Estimated by a model fitted to DFT

crystal	method	remark	work of separation [J/m²]
Pd(111) on Mo-ended MoB2(0001) (rhombohedral MoB2 structure)	estimated r2SCAN+rVV10	this method has passed no lab check, and failed one on pairs that react	4.7
Hf3AlN (001) grown on SiGe (110)	estimated r2SCAN+rVV10	this method failed a lab check: work of separation	2.7
Pm-3m ScPt(110) on Fm-3m Cu(100)	estimated r2SCAN+rVV10	-	2.9
PaAs (100) grown on Nb3Au (100)	estimated r2SCAN+rVV10	-	2.8
YP (100) grown on TlErS2 (0001)	estimated r2SCAN+rVV10	this method failed a lab check: work of separation	0.3
Sr3GeO (100) grown on ferroelectric orthorhombic ZrO2 (110)	estimated r2SCAN+rVV10	-	1.7
Pbcn FeAl3Si2(001) on R-3m Ti8C5(01-12)	estimated r2SCAN+rVV10	-	3.6
TiAl (101) deposited on Al-terminated 211 MAX-structured Nb2AlC (0001)	estimated r2SCAN+rVV10	this method has passed no lab check, and failed one on pairs that react	3.3
TiAl (101) deposited on Ca-terminated orthorhombic perovskite-structured CaTiO3 (010)	estimated r2SCAN+rVV10	this method failed a lab check: a work of adhesion's change between two substrates	1.1
NbRu (110) grown on ZrSi (010)	estimated r2SCAN+rVV10	-	4.7
NaCl (110) grown on AlGaAs2 (100) [zincblende (110)]	estimated r2SCAN+rVV10	-	0.9
Sr4As2O (001) grown on HgCdO2 (11-1)	estimated r2SCAN+rVV10	-	1.2
P4/mmm CuAu(110) on P4/nmm PrOI(001)	estimated r2SCAN+rVV10	this method failed a lab check: work of separation	0.4
Ag (111) grown on Zr3O (0001)	estimated r2SCAN+rVV10	-	2.9
P3121 GeO2(10-11) on P63/mmc BaNiO3(11-20)	estimated r2SCAN+rVV10	-	1.5
Cu (110) grown on PdSi (111)	estimated r2SCAN+rVV10	-	2.9